Estimates for ideal, clean interfaces

* F-43m BAs(110) on P2/c ScNbO4(010): ML-estimated r2SCAN+rVV10 interfacial work of separation 0.46 J/m2
* Re (0001) deposited on Co$_{2}$MnAl (111): ML-estimated r2SCAN+rVV10 interfacial work of separation 4.99 J/m2